ML estimates for materials that may not exist.

ML-r²SCAN+rVV10 and PBEsol+U predicts that FeAl2Te4 in I-42m has a largest thin-film piezoelectric coefficient e_31,f of 0.07 C/m².

ML-DFT (r2SCAN) gives Cu2TaN3 in #36 a largest thin-film piezoelectric coefficient e_31,f of 0.6 C/m².

ML-DFT (r2SCAN) predicts that calcium stannate in #161 has a largest thin-film piezoelectric coefficient e_31,f of 0.7 C/m².

ML-DFT (r2SCAN) gives Sr2CdSiS4 in #31 a largest thin-film piezoelectric coefficient e_31,f of 0.5 C/m².

ML-r²SCAN+U and HSE06 predicts that ZnMn3BiO8 in #8 has a largest thin-film piezoelectric coefficient e_31,f of 0.9 C/m².

ML-DFT (r2SCAN) predicts that MgCa3Hf4O12 in #6 has a largest thin-film piezoelectric coefficient e_31,f of 0.4 C/m².

ML-DFT (r2SCAN) predicts that Ca2Ag2TePoF2 in #99 has a largest thin-film piezoelectric coefficient e_31,f of 0.06 C/m².

ML-r²SCAN+rVV10 and r²SCAN gives ZnGeSeO in #143 a largest thin-film piezoelectric coefficient e_31,f of 0.5 C/m².

ML-DFT (r2SCAN) gives SrCaMgHf2O7 in P21 a largest thin-film piezoelectric coefficient e_31,f of 0.7 C/m².

ML-DFT (r2SCAN) predicts that BaSrGeO4 in #19 has a largest thin-film piezoelectric coefficient e_31,f of 0.13 C/m².

ML-r²SCAN and HSE06 predicts that Cu2Mg(AsO4)2 in #1 has a largest thin-film piezoelectric coefficient e_31,f of 0.6 C/m².

ML-DFT (r2SCAN) predicts that Ba11Sc14O32 in C2 has a largest thin-film piezoelectric coefficient e_31,f of 0.33 C/m².